# Surrogate-model predictions for known or invented materials (not first-principles results)

- Cu2 Mg3 O10 Pt1 Y2 in C2/m, interchange of one Cu atom and one Pt atom, charge: 0: ML-r2SCAN swap energy ΔE_swap for two nearby atoms 1.1 eV
- ordered ZnS₀.₂₅Se₀.₇₅ in R3m, interchange of one S atom and one Zn atom, charge: 0: ML-r2SCAN+rVV10 swap energy ΔE_swap for two nearby atoms 6.4 eV
- barium manganese indium oxide Ba₂MnInO₅ in Ima2, interchange of one In atom and one Mn atom, charge: 0: ML-r2SCAN+U swap energy ΔE_swap for two nearby atoms 0.8 eV
- yttrium molybdenum selenide Y₂Mo₃Se₁₂ in Pba2, interchange of one Y atom and one Mo atom, charge: 0: ML-r2SCAN swap energy ΔE_swap for two nearby atoms 2.6 eV
- Ge1 Hf2 Te2 Tl1 in P6₃/mmc, interchange of one Ge atom and one Hf atom, charge: 0: ML-r2SCAN+rVV10 swap energy ΔE_swap for two nearby atoms 3.7 eV
- Tm4S3 in Cmmm, Tm and S on each other's sites, charge: 0: ML-r2SCAN+rVV10 swap energy ΔE_swap for two nearby atoms 6.7 eV
- Ag2TiS3 in C2/m, Ag and Ti on each other's sites, charge: 0: ML-r2SCAN swap energy ΔE_swap for two nearby atoms 1.6 eV
- ruthenium iron boride RuFe₃B₄ in Pm, interchange of one Fe atom and one Ru atom, charge: 0: ML-r2SCAN swap energy ΔE_swap for two nearby atoms -0.1 eV
- strontium holmium tantalum oxide SrHo₂Ta₂O₉ in P6₃mc, interchange of one Ho atom and one Sr atom, charge: 0: ML-r2SCAN swap energy ΔE_swap for two nearby atoms 1.7 eV
- GdTaO4 in C2/m, Gd and Ta on each other's sites, charge: 0: ML-r2SCAN swap energy ΔE_swap for two nearby atoms 3.0 eV
- K2SnTe3 in C2/m, K and Te on each other's sites, charge: 0: ML-r2SCAN+rVV10 swap energy ΔE_swap for two nearby atoms 2.1 eV
- ordered Al₀.₅Ga₀.₅Sb in I4₁/acd, interchange of one Sb atom and one Ga atom, charge: 0: ML-r2SCAN swap energy ΔE_swap for two nearby atoms 1.9 eV
- B1 Cr6 Ge8 Hf4 Ti3 in P1, interchange of one Cr atom and one Ge atom, charge: 0: ML-r2SCAN swap energy ΔE_swap for two nearby atoms 2.0 eV
- calcium lithium oxide CaLi₂O₄ in I4₁/a, interchange of one Ca atom and one Li atom, charge: 0: ML-r2SCAN swap energy ΔE_swap for two nearby atoms 1.8 eV
- Ca2As4Pt3Rh in I4/mmm, As and Pt on each other's sites, charge: 0: ML-r2SCAN swap energy ΔE_swap for two nearby atoms 1.1 eV
- bismuth copper sulfide BiCu₃S₄ in I-42m, interchange of one Bi atom and one Cu atom, charge: 0: ML-r2SCAN swap energy ΔE_swap for two nearby atoms 0.9 eV